Approximate values: calculated results with some random noise added.

Approximate HSE06+SOC CBO (second layer − the first layer) for InP/In0.4375Al0.5Ga0.0625As on InP(001): 0.32 eV.
The predicted metastable (+/0) CTL above the VBM for the (N_{O} + H_{i}) complex in monoclinic hafnium oxide, using approximate DFT (r2SCAN), is about 0.4 eV.
For reference, the approximate r²SCAN+rVV10 with HSE06 band edges VBO (film − the substrate) for CaMg2N2(10-11) (P-3m1) on top of K2PdCl4(001) (P4/mmm) is about 2.10 eV.
Checked the approximate r²SCAN (Ansatz, on VASP's structure) E_seg (bulk → site) for the P-on-Si defect in atomic layer 4 (site 2, next to 4 Si atoms) of the Si/amorphous Co0.50Si0.50 junction, sample 1 and got -0.44 eV.
The W_ad (unrelaxed) for MoSSe monolayer (Se side down) supported on Ni(111), according to approximate r²SCAN+rVV10, is 1.43 J m-2.
We consider interstitial H in diamond-cubic Ge (Fd-3m), for which the approximate hybrid DFT (HSE06) metastable (0/-) CTL below the CBM is 0.83 eV.
Applied to migration of the Ni_{Rh}–V_{Rh} pair in rhodium, approximate DFT (r2SCAN) gives the solute–vacancy pair binding energy (negative = repulsive) as about 0.0 eV.
With exchange and correlation described by approximate DFT (r2SCAN), the metastable (3-/4-) CTL above the VBM for Ge on Al's site next to Zn on Al's site in alpha-Al2O3 (R-3c) (remark: some electrons of Ge_Al–Zn_Al(-4) may be the host's own; Ge_Al–Zn_Al(-4) may not be converged) is about 7.39 eV.
For the migration barrier within the (0 0 1) plane for Mg migration by the vacancy mechanism in Al2O3 (R-3c, corundum, on Al's site, paired with a vacancy of Al, charge -4) (remark: 1 of the search's elastic bands or relaxations gave no result, which could hide a lower path; The guest and the vacancy have formal charges of one sign, so they may repel, and be kept together only by the definition), the approximate DFT (r2SCAN) value is about 2.47 eV.
For a system consisting of the (F_{O} + N_{O}) complex in hexagonal lanthanum oxide, the approximate hybrid DFT (HSE06) metastable (-/2-) CTL below the CBM is 0.80 eV.
The approximate r²SCAN with HSE06 band edges prediction for the p-SBH of a Pb/InAlAs2(110) Schottky junction (remark: this method failed a lab check: a barrier's change between two contacts on one III–V crystal; this method failed a lab check: a barrier's change between two nitrides or other such compounds on Si or Ge) is about 0.62 eV.
